Values estimated by a neural network for possibly hypothetical materials (not simulated directly)

Within ML-r2SCAN+rVV10, C24H36N2O6 [P-1, triclinic] is found to have a mean electron effective mass of 8.0 m_e.
C15H14P2O3 [C2/c] was studied in ML-r2SCAN+rVV10, where its mean electron effective mass equals 5.8 m_e.
Within ML-r2SCAN, GaVSiO5 [Pnma] is found to have a mean electron effective mass of 13.8 m_e.
Within ML-r2SCAN, Ra2VO2N2H [Pnma] is found to have a mean electron effective mass of 2.27 m_e.
Within ML-r2SCAN, AgTa3O8 [Ibam, orthorhombic] is found to have a mean electron effective mass of 1.17 m_e.
Sr7MnSbRu2O16 [P312, trigonal] was studied in ML-r2SCAN, where its mean electron effective mass equals 13.3 m_e.
C13H9ClF5N [Pc, monoclinic] was studied in ML-r2SCAN+rVV10, where its mean electron effective mass equals 5.8 m_e.
YZrF7 [P2_1, monoclinic] was studied in ML-r2SCAN, where its mean electron effective mass equals 4.9 m_e.
C32H32N2O2 [C222_1, orthorhombic] was studied in ML-r2SCAN, where its mean electron effective mass equals 6.1 m_e.
Within ML-r2SCAN, Ba2RaSn3F18 [R-3, rhombohedral] is found to have a mean electron effective mass of 0.66 m_e.
Si18H11F [P21] was studied in ML-r2SCAN+rVV10, where its mean electron effective mass equals 0.84 m_e.
Within ML-HSE06 with spin-orbit coupling where it matters, over all directions, MgTiN2 [Pna2_1, orthorhombic] is found to have a mean electron effective mass of 1.23 m_e.
Within ML-r2SCAN+rVV10, Zn2InSbO6 [R3, rhombohedral] is found to have a mean electron effective mass of 0.234 m_e.
Within ML-r2SCAN, Na3NdPoF10 [P4/nmm, tetragonal] is found to have a mean electron effective mass of 2.08 m_e.
Within ML-r2SCAN+rVV10, K3RbSr2Se4 [C2/c, monoclinic] is found to have a mean electron effective mass of 0.34 m_e.
Within ML-r2SCAN+rVV10, ZnP2F8 [C2/c, monoclinic] is found to have a mean electron effective mass of 1.62 m_e.
Cs3La2CeSe6 [C2/m, monoclinic] was studied in ML-r2SCAN+rVV10, where its mean electron effective mass equals 2.69 m_e.
Within ML-r2SCAN, CsK2NiHg2F9 [P-3m1, trigonal] is found to have a mean electron effective mass of 0.56 m_e.
Within ML-r2SCAN+rVV10, Sr3OSe2 [P-3m1, trigonal] is found to have a mean electron effective mass of 0.44 m_e.
MnSnOSe [R3, rhombohedral] was studied in ML-r2SCAN, where its mean electron effective mass equals 0.99 m_e.
Y2Al3Ga3C6 [R-3, rhombohedral] was studied in ML-r2SCAN+rVV10, without spin-orbit coupling, over all directions, where its mean electron effective mass equals 0.53 m_e.
BiZn(AuF4)F6 [P2_1/c, monoclinic] was studied in ML-r2SCAN, where its mean electron effective mass equals 2.75 m_e.
Within ML-r2SCAN, CsTc4I11 [Pmma, orthorhombic] is found to have a mean electron effective mass of 5.2 m_e.
Within ML-r2SCAN+rVV10, CuMnGaS3 [I-42d, tetragonal] is found to have a mean electron effective mass of 0.48 m_e.
Within ML-r2SCAN+rVV10, K2LiInAs2 [Ibam, orthorhombic] is found to have a mean electron effective mass of 0.188 m_e.
HfNF [R-3m] was studied in ML-r2SCAN+rVV10, where its mean electron effective mass equals 0.95 m_e.
Within ML-r2SCAN, MgPH [C2, monoclinic] is found to have a mean electron effective mass of 0.47 m_e.
Within ML-r2SCAN+rVV10, Cd4P2I3 [Pa-3, cubic] is found to have a mean electron effective mass of 0.32 m_e.
Zn3CoSe4 [I-42m, tetragonal] was studied in ML-r2SCAN, where its mean electron effective mass equals 3.3 m_e.
Within ML-r2SCAN+U, Zn5Co3Ni2F20 [P42/mnm] is found to have a mean electron effective mass of 0.74 m_e.
Within ML-r2SCAN+rVV10, CaMgTeSe [P6_3mc, hexagonal] is found to have a mean electron effective mass of 0.46 m_e.
C9H12Cl2N4 [P-1, triclinic] was studied in ML-r2SCAN+rVV10, where its mean electron effective mass equals 6.0 m_e.